Machine-learning estimates, not calculations

When Mn on Hf's site next to Sc on Hf's site in monoclinic HfO2 [P21/c] is calculated with ML-predicted HSE06 hybrid DFT, the binding energy (positive if they attract) (Mn_Hf(-1) + Sc_Hf(-1) → Mn_Hf–Sc_Hf(-2)) is -0.07 eV.